formula & theory & E_c − E_F at the interface [eV] \\
\hline
indium(101) deposited on lanthanum indate (001) & ML-r2SCAN+rVV10 with HSE06 band edges & 1.37 \\
Ag(001) on KMgF3(110) (cubic perovskite structure) & ML-r2SCAN+rVV10 with HSE06 band edges & 3.33 \\